# Output of a DFT surrogate for known or invented materials (not calculations)

With ML-DFT-r2SCAN, we obtain for Sc4Ni2RhSi (R-3m) a bulk modulus B of 119 GPa. With ML-DFT-r2SCAN, we obtain for RbMoO3 (Pm-3m) a bulk modulus B of 207 GPa.